Estimated by a model fitted to DFT

anatase TiO2, Re substitutional on Ti adjacent to a Sr substitutional on Ti by ML-estimated hybrid DFT (HSE06) => binding energy (positive if they attract) (Fermi level at the conduction band's bottom) 0.11 eV
hexagonal BN, C substitutional on N adjacent to a Sc substitutional on B by surrogate hybrid DFT (HSE06) (remark: shallow levels aren't counted) => transition level below conduction band (+1/0) 4.74 eV
quartz (SiO2) [#154], Re substitutional on Si adjacent to a Sc substitutional on Si by ML-predicted hybrid DFT (HSE06) => binding energy (positive if they attract) (Re_Si(-1) + Sc_Si(-1) → Re_Si–Sc_Si(-2)) -0.42 eV
2H-AlN, C substitutional on N adjacent to a Sr substitutional on Al by estimated hybrid DFT (HSE06) => binding energy (positive if they attract) (between neutral defects) 1.25 eV
tetragonal SrTiO3, Na substitutional on Sr adjacent to a Re substitutional on Ti by surrogate hybrid DFT (HSE06) => binding energy (positive if they attract) (Na_Sr(-1) + Re_Ti(+2) → Na_Sr–Re_Ti(+1)) 0.09 eV
diamond cubic Si, substitutional Pd atom adjacent to N in an interstitial position by ML-predicted hybrid DFT (HSE06) (remark: shallow levels aren't counted) => transition level above valence band (+1/0) 0.38 eV
ZnTe [F-43m], Ta on Zn's site next to interstitial vanadium (V, which isn't a vacancy) by ML-hybrid DFT (HSE06) (remark: shallow levels aren't counted) => transition level above valence band (+2/+1) 1.15 eV
monoclinic HfO2 [#14], Lu substitutional on Hf adjacent to vanadium in an interstitial position by ML-hybrid DFT (HSE06) (remark: shallow levels aren't counted) => transition level above valence band (+1/0) 3.52 eV